At the ML-r2SCAN+U level, Gd2 O9 W2 (space group R-3c) shows a bulk elastic modulus of 139 GPa.

At the ML-r2SCAN meta-GGA level, Ni1 Pu1 S3 Sr1 (space group Cmcm) shows a bulk elastic modulus of 61 GPa.

According to ML-r2SCAN meta-GGA, O6 Se1 Sr1 Zr1 (space group P-31c) has a bulk elastic modulus of 102 GPa.

At the ML-r2SCAN meta-GGA level, Ag1 Al2 P5 (space group P1) shows a bulk elastic modulus of 76 GPa.